Crystal; Method; Remark; Formation energy E_f [eV per atom]
amorphous Ge43P8Te28Se21; ML-r2SCAN+rVV10; a learned potential made the glass; 0.01